According to ML-r²SCAN+rVV10, Zr0.73Sr0.23Sc0.04O1.273N0.318 glass (remark: a learned potential made the glass) has a density of 5.12 g/cm³. According to ML-r²SCAN, CaLaOP [R3m] has an electron effective mass m* of 0.59 mₑ. According to ML-HSE06, AgPO3 [P21/m] has a predicted electronic band gap of 3.82 eV. At the ML-r²SCAN level, Ga2TaO3 [Cmcm] shows a rigidity modulus of 38.0 GPa. At the ML-HSE06 level, YMg2ScO5 [P2] shows a predicted electronic band gap of 5.66 eV. According to ML-r²SCAN, Dy2OS2 [P2_1/c] has an effective mass of a hole (m*h) of 1.02 mₑ. According to ML-HSE06+SOC, the Al0.6875Ga0.3125As0.5625P0.4375–AlAs1−xPx (x = 0.25) heterointerface on a (001) Al0.9375Ga0.0625P substrate (remark: this method failed a lab check) has a ΔEv (Al0.6875Ga0.3125As0.5625P0.4375 relative to AlAs0.75P0.25) of 0.06 eV. At the ML-HSE06 level, Ca2MgZnTe2S2 (01-12) [P3m1] (from the bulk band edges) shows an ionization energy of 4.82 eV. According to ML-r²SCAN, Al2SnS4 (100) [I422] has a surface energy γ of 0.21 J/m^2. According to ML-r²SCAN+rVV10 with HSE06 band edges, the delafossite PtCoO2 (0001)/brownmillerite Ca2Al2O5 (010) interface (remark: this method failed a lab check) has a φBn of 2.71 eV. According to ML-r²SCAN, Li2Zr(IO3)6 [R-3] has a rigidity modulus of 24.1 GPa. At the ML-r²SCAN level, the (101) surface of NdTi2Rh2 [I4/mmm] shows a surface energy γ of 1.73 J/m^2.